ML-DFT (r2SCAN) predicts that AuTiIrAl(1 1 1) (#216) has an E_surf of 1.47 J/m². ML-r²SCAN with HSE06 band edges predicts that a Mg-for-W substitution (MgW) in NaTaWN₄ (#20) (remark: further charges may be stable) has a (−1/0) CTL above the VBM of 1.08 eV. ML-r²SCAN+rVV10 predicts that P63/mmc MoTe2(0001) on P63/mmc AgAlO2(10-10) (remark: this method failed a lab check) has a work of separation of 0.42 J/m². ML-r²SCAN+rVV10 gives a tetragonal Hf₂Ge(211)/PbFCl-type NdSF(001) junction (remark: this method failed a lab check) a work of separation of 1.56 J/m². ML-DFT (r2SCAN) predicts that non-crystalline Ge₁₇As₁₄Sb₆Te₆₃ (remark: a learned potential made the glass) has a total dielectric constant (electronic + ionic) of 27.4. ML-r²SCAN+rVV10 gives KCdSnBr₅ (#33) a hole eff. mass of 1.42 mₑ. ML-r²SCAN+rVV10 predicts that non-crystalline 65.1TiO₂·15.1Al₂O₃·14.5ZrO₂·5.4Y₂O₃ (remark: a learned potential made the glass) has a formation energy of -3.40 eV per atom. ML-DFT (r2SCAN) predicts that Ba₂ScTaO₆ (#225) (remark: without LO-TO splitting) has a highest-frequency Γ mode without LO–TO splitting of 802 cm⁻¹. ML-r²SCAN+U predicts that Na₁₄Cu₂O₉(101̄0) (#147) (from the bulk band edges) has a valence band maximum below the vacuum level of 2.76 eV. ML-r²SCAN+rVV10 predicts that non-crystalline 68ZrO₂·21ZnO·11HfO₂ (remark: a learned potential made the glass) has an elastic modulus of 134 GPa. ML-r²SCAN+rVV10 gives a D88 Ti₅Si₃(101̄0)/cubic HfO₂(111) junction (remark: this method failed a lab check) a work of separation of 2.35 J/m². ML-r²SCAN+D3 gives non-crystalline Ge₉As₄Se₁₀S₇₇ (remark: a learned potential made the glass) a formation energy of -0.03 eV per atom. ML-DFT (r2SCAN) gives non-crystalline Sb₄₈Te₅₂ (remark: a learned potential made the glass) a total dielectric constant (electronic + ionic) of 41.8. ML-DFT (r2SCAN) predicts that Pr₃Os₄Li₁₂ (#194) has a B0 of 46.3 GPa. ML-hybrid DFT (HSE06) predicts that the (101) surface of BaAg2SnSe4 (I-42m) (from the bulk band edges) has a valence band maximum below the vacuum level of 3.73 eV. ML-r²SCAN+rVV10 gives MgCd₂Te₃ (#44) a shear modulus G of 13.3 GPa. ML-r²SCAN+rVV10 predicts that amorphous Ta66Lu27Si7 oxynitride with 47% N (remark: a learned potential made the glass) has an elastic modulus of 134 GPa. ML-r²SCAN+rVV10 predicts that a-Nb₆₂Fe₂₁Si₁₇ (2.609 g/cc) (remark: a learned potential made the glass) has an elastic modulus of 176 GPa. ML-hybrid DFT (HSE06) predicts that Mg₂VNi₃Sb₃ (#9) has a predicted electronic band gap of 0.56 eV. ML-hybrid DFT (HSE06) predicts that Ca₂PbSiN₄ (#121) has a predicted electronic band gap of 1.24 eV. ML-DFT (r2SCAN) gives NbPa3S6 (P-62m) a predicted electronic band gap of 0.00 eV. ML-DFT (r2SCAN) gives Hf₁₆Mn₉Co₄Ge₃ (#69) a B0 of 123 GPa. ML-DFT (r2SCAN) gives a crystalline V₃Nb gate electrode on ZrO₂, with 7 O/nm² at the interface (remark: a learned potential made the glass) a W_sep (unrelaxed) of 3.18 J/m². ML-G0W0 with spin-orbit coupling gives Cd₃Te₂Se (#156) a predicted electronic band gap of 1.16 eV.